Machine-learning estimates, not calculations

Task: estimate the ML-r²SCAN+rVV10 result for Ti4O5(101) on an Ag3PS4(010) substrate (remark: this method failed a lab check: work of separation).
Answer: work of separation 2.9 J/m²

Q: What does ML-r²SCAN+rVV10 give for Sb(0001) on a NbIr3(110) substrate?
A: The work of separation is 3 J/m².

Q: What does ML-r²SCAN+rVV10 give for In(110) on a SrY2O4(100) substrate (remark: this method failed a lab check: work of separation)?
A: The work of separation is 1.1 J/m².

Task: estimate the ML-r²SCAN+rVV10 result for CoSi2(110) on a ThNiSn(110) substrate (remark: this method failed a lab check: work of separation).
Answer: work of separation 2.8 J/m²

Q: What does ML-r²SCAN+rVV10 give for Ca3Ti2O7(100) on an InGaP2(001) [zincblende (100)] substrate?
A: The work of separation is 1.2 J/m².

Q: What does ML-r²SCAN+rVV10 give for CoGe2(110) on a Mg(0001) substrate?
A: The work of separation is 2 J/m².

Q: What does ML-r²SCAN+rVV10 give for Pm-3m MgAu(100) on Ibam V6Si5(110)?
A: The work of separation is 2.5 J/m².

Q: What does ML-r²SCAN+rVV10 give for Cmmm BiTi8O7(010) on Pnma Sb2Se3(100) (remark: this method failed a lab check: work of separation)?
A: The work of separation is 0.6 J/m².

Q: What does ML-r²SCAN+rVV10 give for Ag(100) on a Na2HgO2(110) substrate (remark: this method failed a lab check: work of separation)?
A: The work of separation is 0.8 J/m².

Task: estimate the ML-r²SCAN+rVV10 result for Fd-3m Ag2MoO4(110) on Pm-3m LaAlO3(110).
Answer: work of separation 1.6 J/m²

Q: What does ML-r²SCAN+rVV10 give for TiRe(111) on a HfGeTe4(010) substrate (remark: this method failed a lab check: work of separation)?
A: The work of separation is 2.2 J/m².

Task: estimate the ML-r²SCAN+rVV10 result for Pm-3m ScRh3(111) on Fm-3m Pd(110).
Answer: work of separation 3.7 J/m²